Surrogate-model predictions for known or invented materials

Y3Pd4Zn intermetallic in #166 by ML-r2SCAN -> mean sound speed 1.87 km/s
thallium barium selenide (Tl4BaSe7) in #1 by ML-r²SCAN+rVV10 -> longitudinal sound speed 2.32 km/s
CsPbAsS4 in #4 by ML-r²SCAN+rVV10 -> density 4.38 g/cm³
lanthanum cobalt neptunium oxide (LaCoNpO6) in #163 by ML-r²SCAN+U -> electron density of states mass 20.8 m_e
MgReF6 in R-3 by ML-r2SCAN -> electron mass (in the ab plane) 21.8 m_e
hafnium manganese niobium antimonide (Hf19MnNb3Sb7) in #187 by ML-r2SCAN -> lowest plasmon 18.6 eV
Ba11Fe2Hg6Ru5O39 in C2/m by ML-r²SCAN+U -> states at Fermi level 0.187 per eV per atom
amorphous Ca63Zr31Si6 oxide by ML-r²SCAN with HSE06's shift (remark: a learned potential made the glass; this method failed a lab check) -> refractive index at 633 nm 1.902